Surrogate-model predictions

formula; symmetry; system; theory; result
ZrO2; -; Ag interstitial [+2], tetragonal; surrogate r2SCAN; diffusion barrier 1.87 eV
La2O3; -; Ga_O + V_O complex carrying total charge +1, hexagonal; ML-estimated r2SCAN; kinetic barrier to long-range diffusion 2.34 eV
bulk 2H-MoS2; -; interstitial Ca atoms carrying total charge +2; surrogate r2SCAN; migration barrier 1.42 eV
Si3N4; P63/m; Ti(i) with charge +3, β-phase; estimated r2SCAN; migration barrier 0.72 eV
bulk 2H-WSe2; -; Fe_int in the +2 charge state; ML-predicted r2SCAN; kinetic barrier to long-range diffusion 0.87 eV
InP; -; Au_int(-1), zinc-blende; ML-predicted HSE06; long-range migration barrier 0.87 eV
ZnTe; F-43m; 0 state of Si on the Zn site paired with a Zn vacancy, zinc-blende; ML-r2SCAN; migration barrier 1.75 eV
4H-SiC; -; Y interstitial in the +3 charge state; ML-predicted r2SCAN; migration barrier 2.16 eV
LaAlO3; R-3c; interstitial S diffusion, rhombohedral, charge -2; ML-estimated r2SCAN; activation energy for migration 1.25 eV
wurtzite GaN; -; Ti in interstitial configuration in charge state +4; ML-predicted r2SCAN; hopping barrier for long-range diffusion 1.62 eV
zinc-blende ZnSe; -; I interstitial with charge +3; surrogate r2SCAN; hopping barrier for long-range diffusion 1.31 eV
Y2O3; Ia-3; Pd migration by the interstitial mechanism, bixbyite, charge +1; ML-predicted r2SCAN; migration barrier 0.86 eV
BN; P63/mmc; migration of interstitial Au, hexagonal, charge 0; estimated HSE06; migration barrier 0.27 eV
TiO2; -; +1 state of substitutional F on the O sublattice diffusing with a O vacancy, anatase; surrogate r2SCAN; energy barrier for diffusion (excluding formation) 2.31 eV
Y3Al5O12; Ia-3d; interstitial Sn atom with charge +4, garnet; estimated HSE06; migration barrier 1.67 eV
zinc-blende BAs; -; Mn_B bound to a nearest-neighbour B vacancy with charge +1; ML-estimated HSE06; migration enthalpy 4.02 eV